Approximate values from a learned model for real and hypothetical materials.

With ML-DD-RSH-CAM, we obtain for fluorine substituting for selenium in gallium monoselenide [R3m, no. 160] (remark: further charges may be stable) a (+1/0) donor level above the valence band of 1.03 eV.

With ML-r2SCAN with HSE06 band edges, we obtain for phosphorus substituting for sulfur in CuMg12BS14 [P1, no. 1] (remark: further charges may be stable) a (+1/0) donor level above the valence band of 0.55 eV.

Calculations on tin substituting for gallium in gallium silver gold sulfide (Ga2AgAuS4) [P-1, no. 2] with ML-DD-RSH-CAM (remark: further charges may be stable) yield a (+1/0) donor level above the valence band of 1.82 eV.

With ML-HSE06 hybrid DFT, we obtain for the oxygen vacancy in Be5SeO4 [I4/mmm, no. 139] (remark: further charges may be stable) a (+1/0) donor level above the valence band of 2.41 eV.

Calculations on chromium substituting for lutetium in lutetium sesquioxide [Ia-3, no. 206] with ML-r2SCAN with HSE06 band edges (remark: further charges may be stable) yield a (+1/0) donor level above the valence band of 1.54 eV.

With ML-HSE06 hybrid DFT, we obtain for a native rubidium interstitial in rubidium zinc fluoride (Rb3Zn2F7) [I4/mmm, no. 139] (remark: further charges may be stable) a (+1/0) donor level above the valence band of 6.55 eV.

Calculations on the zirconium vacancy in cadmium zirconium nitride (CdZrN2) [P4/nmm, no. 129] with ML-HSE06 hybrid DFT (remark: further charges may be stable) yield a (+1/0) donor level above the valence band of 1.14 eV.

With ML-HSE06 hybrid DFT, we obtain for oxygen on the lanthanum site in La2GeO2S3 [Pnma, no. 62] (remark: further charges may be stable) a (+1/0) donor level above the valence band of 0.79 eV.

Calculations on sulfur substituting for oxygen in CrVO4-type indium orthovanadate with ML-r2SCAN with HSE06 band edges (remark: further charges may be stable) yield a (+1/0) donor level above the valence band of 1.51 eV.

Calculations on indium substituting for calcium in baghdadite (Ca3ZrSi2O9) with ML-DD-RSH-CAM (remark: further charges may be stable) yield a (+1/0) donor level above the valence band of 5.86 eV.

With ML-HSE06 hybrid DFT, we obtain for a native arsenic interstitial in K2Al2Zn5B2As8 [R3m, no. 160] (remark: further charges may be stable) a (+1/0) donor level above the valence band of 0.26 eV.

Calculations on sulfur on the arsenic site in InAsS4 [I-4, no. 82] with ML-r2SCAN+rVV10 with HSE06 band edges (remark: further charges may be stable) yield a (+1/0) donor level above the valence band of 1.31 eV.

With ML-r2SCAN with HSE06 band edges, we obtain for the germanium vacancy in Ba3GeO5 [P63, no. 173] (remark: further charges may be stable) a (+1/0) donor level above the valence band of 1.09 eV.

With ML-r2SCAN with HSE06 band edges, we obtain for sulfur substituting for fluorine in rhodium(III) fluoride [R-3c, no. 167] (remark: further charges may be stable) a (+1/0) donor level above the valence band of 0.91 eV.

With ML-r2SCAN+rVV10 with HSE06 band edges, we obtain for zirconium substituting for yttrium in yttrium copper telluride (YCuTe2) [P3m1, no. 156] (remark: further charges may be stable) a (+1/0) donor level above the valence band of 0.67 eV.

With ML-DD-RSH-CAM, we obtain for zirconium on the oxygen site in hafnium zirconium oxide (HfZr2O6) [Pbca, no. 61] (remark: further charges may be stable) a (+1/0) donor level above the valence band of 4.91 eV.